ML estimates (not first-principles results)

Zn$_4$AuRh (space group P4/mmm, tetragonal), (100) surface | ML-r2SCAN | work function 4.17 eV
Ga$_4$Hf$_2$C$_5$ (space group R-3m, rhombohedral), (0001) surface | ML-r2SCAN | work function 4.11 eV
Mg$_{16}$La$_5$S$_{19}$Br$_2$ (space group F-43m, cubic), (331) surface | ML-r²SCAN+rVV10 | work function 3.10 eV
BaC$_7$ (space group C2/m, monoclinic), (001) surface | ML-r²SCAN+D4 | work function 2.67 eV
ZnTlY$_6$C$_4$ (space group Pmmm, orthorhombic), (112) surface | ML-r2SCAN | work function 2.97 eV
RbMgCa (space group Pnma, orthorhombic), (001) surface | ML-r2SCAN | work function 2.24 eV
RuNbB$_2$ (space group Pmc2$_1$, orthorhombic), (110) surface | ML-r2SCAN | work function 4.47 eV
VTi$_3$N$_3$ (space group Cm, monoclinic), (20-1) surface | ML-r2SCAN | work function 3.15 eV
Ta$_2$Nb$_3$Si$_3$C (space group C2/m, monoclinic), (111) surface | ML-r²SCAN+rVV10 | work function 4.21 eV
Mn$_2$Sr$_3$ (space group I4/mmm, tetragonal), (103) surface | ML-r2SCAN | work function 2.67 eV
Ga$_5$In$_4$ (space group I4/mmm, tetragonal), (001) surface | ML-PBEsol | work function 4.13 eV
Be$_2$Au (space group Pnma, orthorhombic), (101) surface | ML-r2SCAN | work function 4.78 eV